Within ML-DFT-r2SCAN, Ga and In on each other's sites in Al12Zn3In2Ga6Sn4 (space group R3m) (charge: 0) is found to have a defect formation energy E_form of a closely spaced antisite pair of -0.15 eV.
the ScAg4/Ge (111) interface was studied in ML-DFT-r2SCAN, where its specific interfacial energy equals 0.27 J m⁻².
Within ML-r2SCAN+rVV10 with HSE06 band edges, RhTe2/ML WSSe (Se side down) (remark: this method failed a lab check) is found to have an electron Schottky barrier of 1.48 eV.
Within ML-RPBE, the (104) surface plane of PdAl3Mg4 (space group P4/mmm, tetragonal) is found to have a DFT (RPBE) adsorption energy for N* of -0.82 eV.
Within ML-r2SCAN+U, Ag2ScCrO4 (space group P-3m1) is found to have a hole mass of 3.08 m_e.
Y and Zn on each other's sites in Y6Zn23Bi (space group Fm-3m) (charge: 0) was studied in ML-DFT-r2SCAN, where its defect formation energy E_form of a closely spaced antisite pair equals 2.63 eV.
Within ML-r2SCAN+rVV10, P42/mnm SnO2(110) on F-43m SiC(110) (remark: this method failed a lab check) is found to have a separation work of 2.33 J m⁻².
Within ML-DFT-HSE06, Na3PtIn3O8 (space group C2/m, monoclinic) is found to have an electronic part of the relative permittivity (εel) of 3.66.